Task: estimate the ML-r²SCAN+rVV10 with HSE06 band edges result for monolayer α-In2Se3 (tetrahedral In down) on PdTe2 (remark: this method failed a lab check).
Answer: barrier height Φ_Bn 0.70 eV

Q: What does ML-r²SCAN+rVV10 with HSE06 band edges give for monolayer α-In2Se3 (tetrahedral In down) on TiC(100) (remark: this method failed a lab check)?
A: The barrier height Φ_Bn is 0.55 eV.

Task: estimate the ML-r²SCAN+rVV10 with HSE06 band edges result for MoTe2 monolayer contacted by Zn(10-10) (remark: this method failed a lab check).
Answer: barrier height Φ_Bn 0.61 eV

Task: estimate the ML-r²SCAN+rVV10 with HSE06 band edges result for HfSe2 monolayer contacted by Mo(111) (remark: this method failed a lab check).
Answer: barrier height Φ_Bn 0.21 eV

Task: estimate the ML-r²SCAN+rVV10 with HSE06 band edges result for monolayer h-BN on Mo(111) (remark: this method failed a lab check).
Answer: barrier height Φ_Bn 1.89 eV

Task: estimate the ML-r²SCAN+rVV10 with HSE06 band edges result for SnSe2 monolayer contacted by Bi(0001) (remark: this method failed a lab check).
Answer: barrier height Φ_Bn 0.11 eV

Q: What does ML-r²SCAN+rVV10 with HSE06 band edges give for PtTe2 monolayer contacted by Sn(101) (remark: this method failed a lab check)?
A: The barrier height Φ_Bn is 0.70 eV.

Q: What does ML-r²SCAN+rVV10 with HSE06 band edges give for ZrNCl monolayer contacted by HfSiS (remark: this method failed a lab check)?
A: The barrier height Φ_Bn is 0.30 eV.

Task: estimate the ML-r²SCAN+rVV10 with HSE06 band edges result for monolayer HfSe2 on Ni(111) (remark: this method failed a lab check).
Answer: barrier height Φ_Bn 0.23 eV

Q: What does ML-r²SCAN+rVV10 with HSE06 band edges give for monolayer InSe on HfTe2 (remark: this method failed a lab check)?
A: The barrier height Φ_Bn is 0.81 eV.

Q: What does ML-r²SCAN+rVV10 with HSE06 band edges give for ZrNCl monolayer contacted by MoSi2(110) (remark: this method failed a lab check)?
A: The barrier height Φ_Bn is 0.11 eV.

Q: What does ML-r²SCAN+rVV10 with HSE06 band edges give for TiS3 monolayer contacted by IrO2(110) (remark: this method failed a lab check)?
A: The barrier height Φ_Bn is 0.15 eV.

Task: estimate the ML-r²SCAN+rVV10 with HSE06 band edges result for antimonene monolayer contacted by Ir(100) (remark: this method failed a lab check).
Answer: barrier height Φ_Bn 1.00 eV

Q: What does ML-r²SCAN+rVV10 with HSE06 band edges give for monolayer PbI2 on ZrSiS (remark: this method failed a lab check)?
A: The barrier height Φ_Bn is 0.59 eV.

Q: What does ML-r²SCAN+rVV10 with HSE06 band edges give for SnO monolayer contacted by PtTe (remark: this method failed a lab check)?
A: The barrier height Φ_Bn is 2.38 eV.

Task: estimate the ML-r²SCAN+rVV10 with HSE06 band edges result for SnO monolayer contacted by Pd(110) (remark: this method failed a lab check).
Answer: barrier height Φ_Bn 2.19 eV

Q: What does ML-r²SCAN+rVV10 with HSE06 band edges give for monolayer α-In2Se3 (octahedral In down) on AuAl2(111) (remark: this method failed a lab check)?
A: The barrier height Φ_Bn is -0.44 eV.

Q: What does ML-r²SCAN+rVV10 with HSE06 band edges give for GeSe monolayer contacted by TiC(100) (remark: this method failed a lab check)?
A: The barrier height Φ_Bn is 1.25 eV.

Task: estimate the ML-r²SCAN+rVV10 with HSE06 band edges result for BiOI monolayer contacted by IrO2(110) (remark: this method failed a lab check).
Answer: barrier height Φ_Bn 0.02 eV

Task: estimate the ML-r²SCAN+rVV10 with HSE06 band edges result for ZrS2 monolayer contacted by Mg(10-10) (remark: this method failed a lab check).
Answer: barrier height Φ_Bn 0.33 eV

Q: What does ML-r²SCAN+rVV10 with HSE06 band edges give for WSi2N4 monolayer contacted by In(001) (remark: this method failed a lab check)?
A: The barrier height Φ_Bn is 0.88 eV.

Task: estimate the ML-r²SCAN+rVV10 with HSE06 band edges result for Bi2Te3 monolayer contacted by TaS2 (remark: this method failed a lab check).
Answer: barrier height Φ_Bn 0.51 eV

Task: estimate the ML-r²SCAN+rVV10 with HSE06 band edges result for SnO monolayer contacted by Ti3C2Cl2 (remark: this method failed a lab check).
Answer: barrier height Φ_Bn 2.50 eV

Q: What does ML-r²SCAN+rVV10 with HSE06 band edges give for monolayer WS2 on Hf(0001) (remark: this method failed a lab check)?
A: The barrier height Φ_Bn is 0.83 eV.